Output of a DFT surrogate for known or invented materials (not first-principles results)

Crystal  Functional  Remark  Electron injection barrier [eV]
amorphous Zr0.9Ba0.1O1.9 on GaN  ML-r2SCAN with hybrid band edges  a learned potential made the glass; this method failed a lab check  1.54
InGaAs₂ covered by a-Al₀.₆Zr₀.₄O₁.₄₆N₀.₁₆  ML-r2SCAN with hybrid band edges  a learned potential made the glass; this method failed a lab check  2.62
monolayer WSe₂ covered by a-Y₀.₈Pr₀.₂O₁.₅  ML-r2SCAN with hybrid band edges  a learned potential made the glass; this method failed a lab check; 4f levels left out  2.76
Si covered by a-Hf₀.₉Ti₀.₁O₂  ML-r2SCAN with hybrid band edges  a learned potential made the glass; this method failed a lab check  1.16
amorphous Hf0.8Al0.2O1.9 on monolayer MoS2  ML-r2SCAN with hybrid band edges  a learned potential made the glass; this method failed a lab check  2.36
Si covered by a-Ga₀.₆Zr₀.₄O₁.₇  ML-r2SCAN with hybrid band edges  a learned potential made the glass; this method failed a lab check  0.49
GaN covered by a-Pt₀.₇Ho₀.₃O₁.₈₅  ML-r2SCAN with hybrid band edges  a learned potential made the glass; this method failed a lab check; 4f levels left out  0.94
InGaAs₂ covered by a-Ta₀.₇Ti₀.₃O₂.₃₅  ML-r2SCAN with hybrid band edges  a learned potential made the glass; this method failed a lab check  1.83
monolayer WSe₂ covered by a-Sc₀.₇Tm₀.₃O₁.₅  ML-r2SCAN with hybrid band edges  a learned potential made the glass; this method failed a lab check; 4f levels left out  2.29
4H-SiC covered by a-Hf₀.₆Tb₀.₄O₁.₈  ML-r2SCAN with hybrid band edges  a learned potential made the glass; this method failed a lab check; 4f levels left out  0.54
amorphous B0.6Ta0.4O1.9 on Si  ML-r2SCAN with hybrid band edges  a learned potential made the glass; this method failed a lab check  1.06
amorphous Nd0.8Sn0.2O1.6 on Si  ML-r2SCAN with hybrid band edges  a learned potential made the glass; this method failed a lab check; 4f levels left out  1.20
monolayer WS₂ covered by a-Si₀.₉Nb₀.₁O₂.₀₅  ML-r2SCAN with hybrid band edges  a learned potential made the glass; this method failed a lab check  1.86
GaN covered by a-Hf₀.₆Si₀.₄O₁.₂₂N₀.₅₂  ML-r2SCAN with hybrid band edges  a learned potential made the glass; this method failed a lab check  1.91
GaN covered by a-Al₀.₉Be₀.₁O₁.₄₅  ML-r2SCAN with hybrid band edges  a learned potential made the glass; this method failed a lab check  2.63
amorphous Ga0.8Nd0.2O1.5 on monolayer MoS2  ML-r2SCAN with hybrid band edges  a learned potential made the glass; this method failed a lab check; 4f levels left out  1.14